Within ML-r2SCAN, cubic CoZr6Br15 in Im-3m, #229 is found to have a universal anisotropic index of 0.21.